These calculated values have been blurred a little, so none is exact.

Q: What is the approximate r²SCAN lowest energy found relative to the nearest pair (charge -1, 2.52 Å apart) for the (Mg_C–As_C) defect complex in cubic diamond (carbon)? A: about -0.01 eV.
For N on O's site next to N on O's site in monoclinic HfO2 (P21/c), the binding energy (positive if they attract) (N_O(-1) + N_O(+2) → N_O–N_O(+1)) at the approximate HSE06 level of theory is 2.7 eV.
Question: For the (Sr_Hf–La_Hf) defect complex in ferroelectric orthorhombic hafnia, what is the transition level above valence band (-1/-3) in approximate HSE06? Answer: about 1.3 eV.
Entry for P4/mmm CuAu(001) on Fm-3m VN(100): approximate r²SCAN+rVV10 work of separation = about 2.8 J/m².
Property: binding energy (positive if they attract) (between neutral defects); system: the (V_P–Si_Ga) defect complex in cubic gallium phosphide (remark: Si_Ga–v_P can rearrange into a lower defect; v_P can rearrange into a lower defect); approximate HSE06 value: about 1.7 eV.
The short answer is that the approximate r²SCAN upper bound on the migration barrier (in all three dimensions) for Ge_i migration in α-quartz silica (+2 charge state) is about 1.35 eV.
The table lists the approximate r²SCAN+rVV10 with HSE06 band edges valence offset (film less substrate) for a film of In2Si2O7 (010) on BaAu2P4 (001) as about -2.84 eV.
Applied to the (H_i–V_S) defect complex in zinc-blende ZnS, approximate HSE06 gives the binding energy (positive if they attract) (between neutral defects) as 2.0 eV.
For Zr on Si's site next to interstitial Cu in α-quartz SiO2 (P3221) (remark: the host may rearrange around Zr_Si–Cu_i(-1)), the transition level above valence band (+1/-1) expected from approximate r²SCAN is 4.6 eV.
If approximate r²SCAN is used for As in an hcp Co matrix (T = 650 K), the resulting segregation energy at the deepest site is about -0.13 eV.
The approximate r²SCAN prediction for the transition level above valence band (+1/0) of the (N_O–As_Ge) defect complex in rutile germania (P42/mnm, No. 136) is 0.79 eV.
